Task: estimate the ML-DD-r2SCANH with spin-orbit coupling result for Ba2MgSiTeS4 (space group P-1).
Answer: difference between the lowest direct and fundamental band gaps (E_dir − E_g) in DD-r2SCANH 0.107 eV

Q: What does ML-DD-r2SCANH with spin-orbit coupling give for Mo2GaVO8 (space group C2)?
A: The difference between the lowest direct and fundamental band gaps (E_dir − E_g) in DD-r2SCANH is 0.071 eV.

Q: What does ML-DD-r2SCANH with spin-orbit coupling give for Sc3FeO6 (space group R-3)?
A: The difference between the lowest direct and fundamental band gaps (E_dir − E_g) in DD-r2SCANH is 0.021 eV.

Task: estimate the ML-DD-r2SCANH result for Al2CaGeN4 (space group P3121).
Answer: difference between the lowest direct and fundamental band gaps (E_dir − E_g) in DD-r2SCANH 0.005 eV

Q: What does ML-DD-r2SCANH with spin-orbit coupling give for Sr3PbS4 (space group I-4c2)?
A: The difference between the lowest direct and fundamental band gaps (E_dir − E_g) in DD-r2SCANH is 0.000 eV.

Q: What does ML-DD-r2SCANH give for ZnLi3BSb2N6 (space group P42/mnm)?
A: The difference between the lowest direct and fundamental band gaps (E_dir − E_g) in DD-r2SCANH is 0.023 eV.

Task: estimate the ML-DD-r2SCANH with spin-orbit coupling result for ZrCuO3 (space group P-1).
Answer: difference between the lowest direct and fundamental band gaps (E_dir − E_g) in DD-r2SCANH 0.056 eV

Task: estimate the ML-DD-r2SCANH with spin-orbit coupling result for InTlF6 (space group R-3).
Answer: difference between the lowest direct and fundamental band gaps (E_dir − E_g) in DD-r2SCANH 0.008 eV

Q: What does ML-DD-r2SCANH with spin-orbit coupling give for Au3Bi3Hf2Rb6F32 (space group P1)?
A: The difference between the lowest direct and fundamental band gaps (E_dir − E_g) in DD-r2SCANH is 0.007 eV.

Task: estimate the ML-DD-r2SCANH with spin-orbit coupling result for CaGe3Te4 (space group R3m).
Answer: difference between the lowest direct and fundamental band gaps (E_dir − E_g) in DD-r2SCANH 0.042 eV

Q: What does ML-DD-r2SCANH with spin-orbit coupling give for Cr3RhS6 (space group R-3)?
A: The difference between the lowest direct and fundamental band gaps (E_dir − E_g) in DD-r2SCANH is 0.067 eV.

Task: estimate the ML-DD-r2SCANH result for Be3Cu2Si6NiC9 (space group P-3).
Answer: difference between the lowest direct and fundamental band gaps (E_dir − E_g) in DD-r2SCANH 0.389 eV

Task: estimate the ML-DD-r2SCANH with spin-orbit coupling result for AlTl2GaAg4O8 (space group P1).
Answer: difference between the lowest direct and fundamental band gaps (E_dir − E_g) in DD-r2SCANH 0.162 eV

Q: What does ML-DD-r2SCANH with spin-orbit coupling give for ZrVCl6 (space group P-31c)?
A: The difference between the lowest direct and fundamental band gaps (E_dir − E_g) in DD-r2SCANH is 0.014 eV.

Task: estimate the ML-DD-r2SCANH result for ordered Mg0.5Zn0.5GeB6 (space group Fmm2).
Answer: difference between the lowest direct and fundamental band gaps (E_dir − E_g) in DD-r2SCANH 0.127 eV